Approximate values from a learned model (not simulated directly):

a-Ge0.41Sc0.38Zr0.21O1.81 by ML-r²SCAN (remark: a learned potential made the glass) => estimated gap with tail states 3.89 eV
4H-SiC with an Y0.7La0.3O0.91N0.39 overlayer by ML-r²SCAN with hybrid band edges (remark: a learned potential made the glass; this method failed a lab check) => electron barrier -0.37 eV
tetragonal Ag4SiO4(101) with a cubic BeS(100) overlayer by ML-r²SCAN+rVV10 (remark: this method failed a lab check) => work of separation 1.81 J/m²
CuAl on GaSb(001) by ML-r²SCAN => interface energy 1.02 J/m²
antifluorite dimagnesium silicide, Li substituting for Mg by ML-HSE06 (remark: further charges may be stable) => transition level above valence band (0/-1) 0.02 eV
CoNaO4Pt (Pnma) by ML-r²SCAN => electron effective mass 1.61 m_e
C26H26S2 (P-1) by ML-r²SCAN+rVV10 (remark: without LO-TO splitting) => highest zone-center phonon 3134 cm-1
PtS2 monolayer contacted by HfN(100) by ML-r²SCAN+rVV10 => unrelaxed work of separation 2.63 J/m²
metallic rhodium (Fm-3m), dilute Cr dopant by ML-r²SCAN => heat of solution from its element -0.57 eV
As2GaIn(110) (I-42d) by an ML model of the study of adsorption in HSE06 (starting from r²SCAN+rVV10's structures) => adsorption energy of O by HSE06 1.28 eV
As6Sc5Zn(0001) (P31m) by ML-r²SCAN => surface energy 0.69 J/m2
Cd2Pa2O7 (Fd-3m), (111) surface, from the bulk band edges by ML-r²SCAN+rVV10 => ionization potential 6.21 eV
MgRh4Zn3 (R-3m) by ML-r²SCAN => bulk modulus 178 GPa
Al2O3 covered by Ag3Ir by ML-r²SCAN (remark: a learned potential made the glass) => unrelaxed work of separation 0.61 J/m²
CuIn4S8Sb (R3m) by ML-r²SCAN => plasma frequency 0.80 eV
P-4m2 CdZnTe2(112) [zincblende (110)] on Pnma BaCu2S2(001) by ML-r²SCAN+rVV10 with HSE06 band edges => valence offset (film less substrate) -0.10 eV
Ba2Se2Te(103) (I4/mmm), from the bulk band edges by ML-r²SCAN+rVV10 => ionization potential 4.39 eV
a-Y0.34Al0.28Hf0.26Sc0.12O1.63 by ML-r²SCAN+rVV10 (remark: a learned potential made the glass) => density 5.83 g/cm³
amorphous P90Ta6Bi4 oxide by ML-r²SCAN with HSE06's shift (remark: a learned potential made the glass; this method failed a lab check) => estimated Tauc gap 5.76 eV
bismuth orthotantalate (P-1) by ML-r²SCAN => mean lattice thermal conductivity with one isotope of each element at 300 K by the Boltzmann equation in r2SCAN 1.95 W/(m K)
amorphous Y38Si35Al19Ti8 oxynitride with 9% N by ML-r²SCAN (remark: a learned potential made the glass) => formation energy -3.15 eV/atom
Br6LiPu (C2/m) by ML-HSE06 => estimated band gap 1.33 eV
Br2CsCu (P-3) by ML-r²SCAN+rVV10 => estimated band gap 2.31 eV
cadmium tin diarsenide (I-42d), As-on-Cd antisite defect by ML-HSE06 (remark: further charges may be stable) => transition level above valence band (+1/0) 0.38 eV